This document contains no calculations or measurements, only machine-learned estimates of what each named method would give. Some random noise has been added.

The ML-predicted r2SCAN prediction for the energy of segregation (dopant at the optimal interface site minus dopant in the semiconductor) of the Cl_i defect at the Si (111) face beneath a layer of Y (hcp) (remark: an idealized interface) is about -5.4 eV.
Based on ML-predicted HSE06, the E_bind (> 0 is attractive) for neutral defects for F_O-V_O in hafnium silicate (I41/amd) is estimated at about 0.5 eV.
With ML-predicted r2SCAN, the best-site segregation energy for interstitial silver at the plane of contact between Ca and SiGe (110) (remark: an idealized interface) is about -2.52 eV.
Based on ML-predicted HSE06, the binding energy (positive if they attract) (between neutral defects) for a silver interstitial complexed with a hydrogen interstitial in zinc-blende Si$_{0.5}$Ge$_{0.5}$ (F$\bar{4}$3m, an ordered alloy) is estimated at about 1.2 eV.
We consider a layer of La (001) on a substrate of B-terminated TiB2 (0001) (aluminium diboride structure) with a sheet density of 6.3e14 boron atoms per cm² sandwiched between them (remark: this method has passed no lab check, and failed one on pairs that react), for which the ML-predicted r2SCAN+rVV10 film-substrate work of separation (including relaxation, with the impurity remaining on the surface where it is more stable) is about 4.2 J/m².
The table lists the ML-predicted HSE06 interstitial detachment energy (cost of moving the added interstitial far from the cluster, all species neutral) for an extra aluminum atom between lattice sites added to a vacant site bordered by two Mg in substitutional positions in diamond cubic Si (Fd-3m) as 3.09 eV.
Method: ML-predicted r2SCAN+rVV10; property: work of separation; structure: the Ag (111)-on-Ta2O5 (100) (B-type pentoxide structure) interface carrying aluminum impurities at 1.2e15 cm⁻² (remark: this method failed a lab check: a work of adhesion's change between two substrates); value: 1.07 J/m².
For the relaxed interfacial work of separation for the Ni (111)/N-terminated Ta2N (11-21) (ε-Fe2N structure) stack with hydrogen at 2/3 monolayer coverage between the layers (remark: not checked against measurements), the ML-predicted r2SCAN value is 1.5 J/m².
Q: What is the ML-predicted HSE06 binding energy (positive = bound) for neutral defects for As on N's site next to interstitial Na in BN (F-43m)? A: 0.53 eV.
With the ML-predicted r2SCAN functional, the minimum segregation energy (interface minus semiconductor interior, at the most favourable site) for a single cobalt interstitial at the plane of contact between Cr3Si and SiGe (110) (remark: an idealized interface) works out to -3.07 eV.
As for one sulfur atom in an interstitial position at the Si (110) face beneath a layer of Mo (remark: an idealized interface), the interface segregation energy with ML-predicted r2SCAN comes out at -3.2 eV.
Property: segregation energy (minimum dopant energy over interface sites minus its energy within the semiconductor); system: interstitial fluorine at the interface that Ge (111) forms with Bi (remark: an idealized interface); ML-predicted r2SCAN value: -1.1 eV.
Using ML-predicted r2SCAN, we find that the film-substrate work of separation (including relaxation, with the impurity remaining on the surface where it is more stable) for a layer of Ag (001) on a substrate of Ti-terminated Ti2SC (0001) (211 MAX structure) with 0.85 ML of nitrogen sandwiched between them (remark: not checked against measurements) is about 1.0 J/m².
System: the a-HfO2/Si3Ge (001) interface with carbon occupying one Si site (remark: an idealized interface; a learned potential made the glass); functional: ML-predicted r2SCAN; best-site segregation energy: about -1.47 eV.
In the case of a pair made of a vanadium substitutional on cadmium and a sulfur substitutional on tellurium in zincblende cadmium telluride (F-43m, no. 216), the E_bind for neutral pair from neutral constituents (energy cost of separating the pair) from ML-predicted HSE06 is 0.69 eV.
[ML-predicted HSE06] The complex binding energy (energy cost of separating the pair) for neutral defects for Si on Ge's site next to interstitial Pd in diamond-cubic Ge (Fd-3m) is 0.3 eV.
